Surrogate-model predictions

an I-42d CuInSe2(101)/Imma MgB7(011) junction was studied in ML-estimated r²SCAN+rVV10, where its work of separation (WoS) equals 1.8 J/m2.
an I4/mmm K2HgO2(110)/C2/c SnNb2O6(100) junction was studied in ML-estimated r²SCAN+rVV10, where its work of separation (WoS) equals 0.5 J/m2.
Within ML-estimated r²SCAN+rVV10, a Pnma Ru2Si(100)/Cmcm NiB(111) junction is found to have a work of separation (WoS) of 4.3 J/m2.
an I4/mmm HfH2(101)/Pnma BaH2(100) junction was studied in ML-estimated r²SCAN+rVV10 (remark: this method failed a lab check: work of separation), where its work of separation (WoS) equals 1.2 J/m2.
a P-6m2 WC(11-20)/F-43m CuCl(111)A junction was studied in ML-estimated r²SCAN+rVV10 (remark: this method failed a lab check: work of separation), where its work of separation (WoS) equals 1.1 J/m2.
an I4/mcm TiSb2(112)/I4/mcm Pt3Ge(101) junction was studied in ML-estimated r²SCAN+rVV10, where its work of separation (WoS) equals 2.5 J/m2.